Output of a DFT surrogate (not simulated directly).

We ran ML-r2SCAN+rVV10 with HSE06 band edges on R-3m Bi2GeTe4(0001) on P-3m1 BaMg2Bi2(0001) and found that its valence offset (film less substrate) is -1.24 eV.
We ran ML-r2SCAN+rVV10 with HSE06 band edges on Fm-3m KCl(100) on P63/mmc TlInS2(0001) and found that its valence offset (film less substrate) is -3.10 eV.
When CoAsS(010) on CsICl₂(011̄2) is calculated with ML-r2SCAN+rVV10 with HSE06 band edges, the valence offset (film less substrate) is 0.61 eV.
We ran ML-r2SCAN+rVV10 with HSE06 band edges on PbBrF(001) on Si(100), lattice match 3 and found that its valence offset (film less substrate) is -2.34 eV.
When Fm-3m SrO(100) on F-43m AgI(111)A, fit 2 is calculated with ML-r2SCAN+rVV10 with HSE06 band edges, the valence offset (film less substrate) is -0.47 eV.
When RbLuS₂(0001) on SnSb₂Te₄(0001) is calculated with ML-r2SCAN+rVV10 with HSE06 band edges, the valence offset (film less substrate) is 0.21 eV.
When Zr₂N₂S(0001) on rhombohedral MoS₂(0001) is calculated with ML-r2SCAN+rVV10 with HSE06 band edges, the valence offset (film less substrate) is -0.02 eV.
When SnO(001) on rhombohedral Al₂O₃(011̄2) is calculated with ML-r2SCAN+rVV10 with HSE06 band edges, the valence offset (film less substrate) is 3.54 eV.
We ran ML-r2SCAN+rVV10 with HSE06 band edges on Cmc21 Ge2ON2(100) on Pm-3m CsAu(110) and found that its valence offset (film less substrate) is -2.66 eV.
We ran ML-r2SCAN+rVV10 with HSE06 band edges on Si₃Ge(112) [diamond structure (110)] on BaPdS₂(010) and found that its valence offset (film less substrate) is 0.85 eV.
When PbTe(100) on monoclinic HfZrO₄(001) [ferroelectric hafnia (100)] is calculated with ML-r2SCAN+rVV10 with HSE06 band edges, the valence offset (film less substrate) is 3.48 eV.
When Fm-3m LiF(100) on P21/m Bi2In4S9(001) is calculated with ML-r2SCAN+rVV10 with HSE06 band edges, the valence offset (film less substrate) is -3.96 eV.